Output of a DFT surrogate for known or invented materials (not simulated directly)

ML-HSE06 hybrid DFT run on Cu2ZnSnSeS3 (P1, triclinic), Ag-on-Zn substitution (remark: further charges may be stable) finished: transition level ε(0/-1) measured from the VBM = 0.05 eV
ML-HSE06 hybrid DFT run on BaMo4O8(AsO4)2 (I-42m, tetragonal), Cl-on-O substitution (remark: further charges may be stable) finished: transition level ε(0/-1) measured from the VBM = 2.45 eV
ML-DD-RSH-CAM run on TlPaTiO5 (C2/c, monoclinic), H at an interstitial site (remark: further charges may be stable) finished: transition level ε(0/-1) measured from the VBM = 4.20 eV
ML-HSE06 hybrid DFT run on K2Pb(OH)6 (R-3, rhombohedral), Yb-on-Pb substitution (remark: further charges may be stable) finished: transition level ε(0/-1) measured from the VBM = 2.27 eV
ML-r2SCAN with HSE06 band edges run on RbTcO4 (I4_1/a, tetragonal), Mo-on-Tc substitution (remark: further charges may be stable) finished: transition level ε(0/-1) measured from the VBM = 2.61 eV
ML-HSE06 hybrid DFT run on ErVO4 (I41/amd), interstitial O (remark: further charges may be stable; 4f levels left out) finished: transition level ε(0/-1) measured from the VBM = 3.04 eV
ML-r2SCAN+rVV10 with HSE06 band edges run on MgCd3Te4 (Amm2), Ni on Mg's site (remark: further charges may be stable) finished: transition level ε(0/-1) measured from the VBM = 1.34 eV
ML-HSE06 hybrid DFT run on Ba2HfO4 (I4/mmm, tetragonal), Mn-on-Hf substitution (remark: further charges may be stable) finished: transition level ε(0/-1) measured from the VBM = 2.10 eV
ML-HSE06 hybrid DFT run on Cr2SnO4 (Cmmm, orthorhombic), As-on-O substitution (remark: further charges may be stable) finished: transition level ε(0/-1) measured from the VBM = 1.08 eV
ML-r2SCAN with HSE06 band edges run on CuTlBiS3 (P212121), Tl on Cu's site (remark: further charges may be stable) finished: transition level ε(0/-1) measured from the VBM = 1.17 eV
ML-r2SCAN with HSE06 band edges run on K30Mg2Cd3Cl40 (P21/c), K on Cd's site (remark: further charges may be stable) finished: transition level ε(0/-1) measured from the VBM = 1.68 eV
ML-r2SCAN with HSE06 band edges run on HoCr2O5 (P21/c), Cr vacancy (remark: further charges may be stable; 4f levels left out) finished: transition level ε(0/-1) measured from the VBM = 0.86 eV